At the ML-r2SCAN level, trigonal Zr8Rb3N12 in No. 164 shows a bulk modulus of 127 GPa. At the ML-r2SCAN+rVV10 level, a neutral Se vacancy defect in monoclinic Si2Se3 in No. 12 (selenium-rich environment) shows a defect formation energy of 2.0 eV.